Properties predicted by machine learning for known or invented materials (not calculations):

Q: What does ML-r2SCAN+rVV10 shifted to the HSE06 gap give for TiP2O6Cl2 [P-3m1]?
A: The refractive-index anisotropy at 589 nm is 0.13.

Task: estimate the ML-r²SCAN result for Th2Fe3Cu [P6_3/mmc].
Answer: N(EF) 0.9 per eV per atom